A fitted model's guesses (not calculations).

compound	symmetry	system	theory	result
Pt4GaAl3	R3	-	ML-DFT (r2SCAN)	ε2 at 5 eV excluding the intraband (Drude) term 7.92
CaAg4InGa2	R-3m	-	ML-DFT (r2SCAN)	optical absorption per unit volume of a small spherical particle in water between 400 and 700 nm 15.6 μm²/μm³
FrBiSiS4	P21/c	-	ML-DFT (r2SCAN)	r2SCAN band gap before spin-orbit correction 2.41 eV
Sr2HgTe3	Pnma	-	ML-r2SCAN + spin-orbit coupling	spin splitting of the valence band 0.00 meV
C2H6MnO6P2	P-1	-	ML-r2SCAN+rVV10 shifted to the HSE06 gap	lowest photon energy with direct absorption coefficient α_dir ≥ 10 μm⁻¹ 7.97 eV
Hf2SeS3	P-6m2	for T = 300 K	ML-r2SCAN+rVV10	90% thermal conductivity accumulation frequency 102 cm⁻¹
ScBZn4	Pmma	-	ML-DFT (r2SCAN)	ρλ product along the best axis 11.9 ×10⁻¹⁶ Ω m²
Sc6TeO12	R-3	-	ML-DFT (r2SCAN)	longitudinal elastic wave velocity (vl) 8.13 km/s
K2AuIrH6	Fm-3m	-	ML-r2SCAN shifted to the HSE06 gap	n(0) 2.22
RbCa2ReAs4	Pmn21	-	ML-hybrid DFT (HSE06)	estimated direct gap Eg^dir 1.58 eV
BaAlGeH	P3m1	-	ML-DFT (r2SCAN)	maximum TSM electromechanical coupling k² 1.0 %
Zn3AgB	I422	-	ML-DFT (r2SCAN)	hyperbolic bandwidth 0.000 eV
Mg3ZrRh4	Pmma	-	ML-DFT (r2SCAN)	√⟨v_F²⟩ 5.70 ×10⁵ m/s
PrCoO3	Pnma	-	ML-r2SCAN+U	elastic anisotropy index Aᵁ 0.227
Ba2AlO3F	P4/nmm	-	ML-DFT (r2SCAN)	minimum lattice contribution to the thermal conductivity 0.97 W m-1 K-1
CaZr(BO3)2	R-3	-	ML-hybrid DFT (HSE06)	ρ_calc 3.65 g/cc